Compound & Symmetry & System & Method & Remark & Result \\
\hline
MnPd14In & P4/mmm & (102) surface & ML-DFT-r2SCAN & - & specific surface energy 1.62 J/m² \\
amorphous 81.8Nb2O5·18.2TiO2 & - & - & ML-r2SCAN with HSE06's shift & a learned potential made the glass; this method failed a lab check & estimated Tauc band gap 4.13 eV \\
tetragonal UK4O5 & #87 & - & ML-DFT-r2SCAN & - & ε_s 9.6 \\
Ca5P4 & Pnma & (001) surface, from the bulk band edges & ML-r2SCAN+rVV10 & - & ionization energy 2.47 eV \\
triclinic S22H16N2O12 & #2 & - & ML-r2SCAN+rVV10 & - & effective mass of holes 10.3 m_e \\
orthorhombic LiH2AsO3 & #33 & - & ML-DFT-HSE06 & - & ε_∞ 2.54 \\
monoclinic Ba2(N2HO4)2(N2O4)·2H2O & #14 & - & ML-r2SCAN+rVV10 & - & conduction-band effective mass 10.9 m_e \\
RbCl(100) on hexagonal BN(0001), fit 2 & - & - & ML-r2SCAN+rVV10 & this method failed a lab check & interfacial work of separation 0.24 J/m² \\
LaSm3Al16Fe3 & Fmm2 & - & ML-DFT-r2SCAN & 4f levels left out & estimated E_gap 0.00 eV \\
crystalline NbW on amorphous ZrO2 & - & - & ML-DFT-r2SCAN & a learned potential made the glass & unrelaxed W_ad 3.30 J/m² \\
triclinic MgCaGe4O12 & #2 & - & ML-DFT-r2SCAN & - & G 61 GPa \\
tetragonal Ru2Rh & #141 & - & ML-DFT-r2SCAN & - & ρ(300 K) 10.1 μΩ·cm \\
P63/mmc Ti2AlN(0001) on P21/c Sr2B2O5(001) & - & - & ML-r2SCAN+rVV10 with HSE06 band edges & this method failed a lab check & φ_Bn 1.05 eV \\
Rb6U3CoSe6O7 & C2/c & - & ML-r2SCAN+rVV10 & - & formation energy from the elements -2.10 eV/atom \\
interface of SrHfO3 with CaHfO3 (substrate: BiInO3(001)) & - & - & an ML model of a dielectric-dependent hybrid + spin-orbit coupling & this method failed a lab check & valence band step from CaHfO3 to SrHfO3 -0.10 eV \\
RhTe(10-10) on KYS2(0001) & - & - & ML-r2SCAN+rVV10 & this method failed a lab check & interfacial work of separation 0.34 J/m² \\